Calculated results with some random noise added

approximate hybrid DFT (HSE06) gives the complex formed by a silicon dopant on an aluminum site and a nitrogen dopant on an oxygen site in corundum (Al$_2$O$_3$) a (3+/2+) thermodynamic transition level below the conduction band edge of 7.18 eV.